Estimates for ideal, clean interfaces

Fm-3m Rh2P(110) on P-4m2 HgCdTe2(112) [zincblende (110)] | ML-predicted r²SCAN+rVV10 (remark: this method failed a lab check: work of separation) | work of separation W_sep 1.47 J m-2
Ca(111) deposited on TiO2-ended cubic perovskite-type SrTiO3(001) | ML-predicted r²SCAN+rVV10 (remark: this method failed a lab check: a work of adhesion's change between two substrates) | work of separation W_sep 2.44 J m-2
Mo(110) (Im-3m) grown on Mo2N(001) (I4_1/amd) | ML-predicted r²SCAN+rVV10 | work of separation W_sep 4.23 J m-2
PtAl(100) (P2_13) grown on Tc(10-11) (P6_3/mmc) | ML-predicted r²SCAN+rVV10 | work of separation W_sep 4.08 J m-2
HfSi2(021) (Cmcm) grown on NbB(010) (Cmcm) | ML-predicted r²SCAN+rVV10 | work of separation W_sep 4.07 J m-2
CoSi2(110) (Fm-3m) grown on Pd(110) (Fm-3m) | ML-predicted r²SCAN+rVV10 | work of separation W_sep 4.18 J m-2
P63/mmc La(0001) on R-3m Ca2PI(0001) | ML-predicted r²SCAN+rVV10 (remark: this method failed a lab check: work of separation) | work of separation W_sep 0.54 J m-2
CuScO2(11-20) (P6_3/mmc) grown on NdSF(001) (P4/nmm) | ML-predicted r²SCAN+rVV10 | work of separation W_sep 1.01 J m-2
Ta2Ni(211) (I4/mcm) grown on Ag3Sn(001) (Pmmn) | ML-predicted r²SCAN+rVV10 | work of separation W_sep 3.03 J m-2
Pm-3m KMgH3(110) on Fm-3m CaF2(111) | ML-predicted r²SCAN+rVV10 | work of separation W_sep 0.53 J m-2
Ir(111) (Fm-3m) grown on Cu3Au(100) (Pm-3m) | ML-predicted r²SCAN+rVV10 | work of separation W_sep 4.29 J m-2
CuPd(110) on Sr-ended SrMoO3(001) (cubic perovskite structure) | ML-predicted r²SCAN+rVV10 (remark: this method has passed no lab check, and failed one on pairs that react) | work of separation W_sep 1.53 J m-2
Pd7Se2(001) (P2_1/c) grown on Ti6Ge5(010) (Ibam) | ML-predicted r²SCAN+rVV10 | work of separation W_sep 3.63 J m-2
DyNiSb(100) (F-43m) grown on ZrCoBi(100) (F-43m) | ML-predicted r²SCAN+rVV10 | work of separation W_sep 3.05 J m-2
La2Pd2O5(100) (P4_2/m) grown on AlInP2(100) (P-4m2) [zincblende (110)] | ML-predicted r²SCAN+rVV10 | work of separation W_sep 1.58 J m-2
Fm-3m La(110) on C2/m BaBiO3(10-1) | ML-predicted r²SCAN+rVV10 (remark: this method failed a lab check: work of separation) | work of separation W_sep 4 J m-2
ThNi2(10-10) (P6/mmm) grown on ZrTe3(001) (P2_1/m) | ML-predicted r²SCAN+rVV10 | work of separation W_sep 2.25 J m-2
Cmcm ZrSi(001) on P-3m1 ZrTe2(0001) | ML-predicted r²SCAN+rVV10 | work of separation W_sep 1.03 J m-2
F-43m InP(100) on Fd-3m Ge(100) | ML-predicted r²SCAN+rVV10 | work of separation W_sep 2.14 J m-2
NiSb2(101) (Pnnm) grown on ScPdSb(100) (F-43m) | ML-predicted r²SCAN+rVV10 (remark: this method failed a lab check: work of separation) | work of separation W_sep 1.74 J m-2
I4/mcm Hf2Si(211) on P-3m1 Ag2F(10-10) | ML-predicted r²SCAN+rVV10 | work of separation W_sep 3.17 J m-2
IrP3(100) (Im-3) grown on LiOH(001) (P4/nmm) | ML-predicted r²SCAN+rVV10 | work of separation W_sep 0.18 J m-2
P6/mmm ScB2(11-20) on Fd-3m C(111) | ML-predicted r²SCAN+rVV10 (remark: this method failed a lab check: work of separation) | work of separation W_sep 5.14 J m-2
AlB2(0001) (P6/mmm) grown on InTaO4(110) (P2/c) | ML-predicted r²SCAN+rVV10 (remark: this method failed a lab check: work of separation) | work of separation W_sep 1.67 J m-2